Approximate values from a learned model for materials that may not exist.

With ML-HSE06 + spin-orbit coupling, we obtain for the In₀.₂₅Ga₀.₇₅As₀.₁₂₅Sb₀.₈₇₅–In₀.₅Ga₀.₅As₀.₅Sb₀.₅ heterointerface, strained to AlP (001) (remark: this method failed a lab check) a hole barrier from the first layer into the second of 0.3 eV. Calculations on the PbNbO₃F(1 1 1̄) surface (#14) with ML-r2SCAN+rVV10 yield an ionization energy of 6.9 eV. Calculations on the Rb₂AgCrF₆(011̄2) surface (#166) (from the bulk band edges) with ML-HSE06 yield an ionization energy of 6.0 eV. With ML-r²SCAN, we obtain for Rh₂Mn₃ (#64) a plasma frequency of 2.5 eV. With ML-r2SCAN+D4, we obtain for the Ra₂C(0001) surface (#164) a work function of 2.7 eV. With ML-r2SCAN+rVV10 with HSE06 band edges, we obtain for SiO₂(101) [P4₁2₁2] on a SnWO₄(010) substrate, coincidence cell 3 a valence offset (film less substrate) of -3.4 eV. Calculations on Sr3LaMn2O8 (Amm2) with ML-HSE06 yield a predicted band gap of 0.0 eV. Calculations on the InₓGa₁₋ₓAs (x = 0.0625)–In₀.₈₁₂₅Ga₀.₁₈₇₅As₀.₁₈₇₅P₀.₈₁₂₅ heterointerface, strained to In₀.₅Ga₀.₅As (001) with ML-HSE06 + spin-orbit coupling (remark: this method failed a lab check) yield a hole barrier from the first layer into the second of 0.4 eV. With ML-HSE06 on a learned potential's paths, we obtain for V_O migration in Ni₄HfO₆ (#167) (ion charge: -2, path: the easiest) a migration barrier of 0.9 eV. With ML-r2SCAN+rVV10, we obtain for the Sn(101)–WSi₂N₄ monolayer interface a unrelaxed work of separation of 0.3 J/m². With ML-r2SCAN with hybrid band edges, we obtain for the a-Y₀.₈Be₀.₂O₁.₅/Si insulator-semiconductor interface (remark: a learned potential made the glass; this method failed a lab check) an electron barrier of 1.9 eV. Calculations on the (0001) surface of TeTi3Se6 (P-31m) with ML-r²SCAN yield a surface energy of 0.1 J/m².